{"formula": "CdS/In₀.₂₅Al₀.₇₅As interface (substrate: GaP₀.₅Sb₀.₅(001))", "xc": "ML-HSE06 + SOC", "remark": "this method failed a lab check", "conduction band lineup (second layer measured from the first layer) [eV]": 1.0}
{"formula": "GaP (100) covered by MoSi₂ (101)", "xc": "ML-r2SCAN+rVV10 with HSE06 band edges", "remark": "this method failed a lab check", "Ec − EF at the interface [eV]": 1.4}